{"compound": "tetragonal Li₃Ag₄Cd₆In₇Se₂₀", "space_group": "I4̄", "method": "ML-DFT (r2SCAN)", "electronic contribution to the dielectric constant from r2SCAN": 6.86}
{"compound": "cubic Cs₂MnCl₆", "space_group": "Fm3̄m", "method": "ML-r2SCAN+rVV10 and HSE06", "high-frequency dielectric constant": 3.35}
{"compound": "Mg2Li2CoO2S2", "space_group": "P1", "method": "ML-hybrid DFT (HSE06)", "high-frequency dielectric constant": 3.93}
{"compound": "monoclinic Li₂Tl₂US₄", "space_group": "C2/m", "method": "ML-DFT (r2SCAN)", "high-frequency dielectric constant": 6.15}
{"compound": "cubic Cr₂SO₄", "space_group": "Fd3̄m", "method": "ML-hybrid DFT (HSE06)", "high-frequency dielectric constant": 4.64}
{"compound": "Ba6Te3Se2S", "space_group": "C2/m", "method": "ML-r2SCAN and r2SCAN+rVV10", "high-frequency dielectric constant": 5.10}
{"compound": "triclinic C₂₆H₃₀N₁₂O₈", "space_group": "P1̄", "method": "ML-r2SCAN and HSE06", "high-frequency dielectric constant": 2.89}
{"compound": "monoclinic Ga₄SiO₈", "space_group": "C2/m", "method": "ML-DFT (r2SCAN)", "electronic contribution to the dielectric constant from r2SCAN": 3.50}
{"compound": "cubic Sr₄Ta₆O₁₉", "space_group": "I23", "method": "ML-DFT (r2SCAN)", "electronic contribution to the dielectric constant from r2SCAN": 4.09}
{"compound": "monoclinic SrP₂O₄", "space_group": "C2", "method": "ML-hybrid DFT (HSE06)", "high-frequency dielectric constant": 2.73}
{"compound": "monoclinic AgMgGaSe₃", "space_group": "Cm", "method": "ML-DFT (r2SCAN)", "electronic contribution to the dielectric constant from r2SCAN": 6.30}
{"compound": "triclinic Mg₃Zn₂Cd₄Te₆S₃", "space_group": "P1̄", "method": "ML-hybrid DFT (HSE06)", "high-frequency dielectric constant": 5.93}
{"compound": "DyBO3", "space_group": "Pnma", "method": "ML-DFT (r2SCAN)", "electronic contribution to the dielectric constant from r2SCAN": 3.43}
{"compound": "cubic MgS₂", "space_group": "Pa3̄", "method": "ML-DFT (r2SCAN)", "electronic contribution to the dielectric constant from r2SCAN": 5.05}
{"compound": "tetragonal Lu₂OF₄", "space_group": "P4₂/m", "method": "ML-hybrid DFT (HSE06)", "high-frequency dielectric constant": 2.71}
{"compound": "YMg2Ti3S8", "space_group": "R-3m", "method": "ML-DFT (r2SCAN)", "high-frequency dielectric constant": 7.16}
{"compound": "tetragonal Mg₃VIn₂SiN₇", "space_group": "I4̄", "method": "ML-DFT (r2SCAN)", "high-frequency dielectric constant": 5.79}
{"compound": "monoclinic Ba₂YF₇", "space_group": "C2/c", "method": "ML-r2SCAN0", "high-frequency dielectric constant": 2.27}
{"compound": "monoclinic Ni₂IrO₅", "space_group": "Cc", "method": "ML-hybrid DFT (HSE06)", "high-frequency dielectric constant": 11.5}
{"compound": "MnFe2Sb2(SO4)6", "space_group": "C2/c", "method": "ML-r2SCAN+U and HSE06", "high-frequency dielectric constant": 3.11}
{"compound": "monoclinic Ca₄Mg₈Cd₃Te₁₅", "space_group": "C2", "method": "ML-r2SCANh", "high-frequency dielectric constant": 5.16}
{"compound": "trigonal CeCr(AsO₄)₂", "space_group": "P3̄", "method": "ML-hybrid DFT (HSE06)", "high-frequency dielectric constant": 3.53}
{"compound": "orthorhombic NbBr₄", "space_group": "Aea2", "method": "ML-hybrid DFT (HSE06)", "high-frequency dielectric constant": 4.89}
{"compound": "RbMg(NH)(NH2)", "space_group": "Pnma", "method": "ML-DFT (r2SCAN)", "high-frequency dielectric constant": 2.94}